Compound, Functional, Remark, Result
amorphous Al48Ge30Ta22 oxide, ML-DFT-HSE06, a learned potential made the glass, estimated band gap including tail states 5.0 eV
melt-quenched amorphous 46.4Al2O3·32.1La2O3·21.4SiO2, ML-DFT-HSE06, a learned potential made the glass, estimated band gap including tail states 5.4 eV
melt-quenched amorphous Ga8Ge32Te13S47, ML-r2SCAN+D3, a learned potential made the glass, estimated Eg excluding tail states 1.6 eV
melt-quenched amorphous 82GeO2·18MgO, ML-DFT-r2SCAN, a learned potential made the glass, estimated band gap including tail states 3.4 eV
amorphous Ge80Ti20 oxynitride with 25% N, ML-DFT-r2SCAN, a learned potential made the glass, estimated band gap including tail states 2.3 eV
amorphous Si71Y20Al9 oxynitride with 12% N, ML-DFT-r2SCAN, a learned potential made the glass, estimated band gap including tail states 4.0 eV
melt-quenched amorphous Ge0.58Ti0.42ON0.667, ML-DFT-HSE06, a learned potential made the glass, estimated band gap including tail states 3.0 eV
melt-quenched amorphous Si0.62Y0.29Ta0.09O1.382N0.345, ML-DFT-HSE06, a learned potential made the glass, estimated band gap including tail states 4.4 eV